Learned estimates of DFT results for possibly hypothetical materials (not first-principles results).

Ge2Si5H2 in No. 6; ML-r2SCAN+D4; predicted band-gap energy: 1.13 eV
Ba2Tl3Ga in No. 156; ML-r2SCAN; predicted band-gap energy: 0.00 eV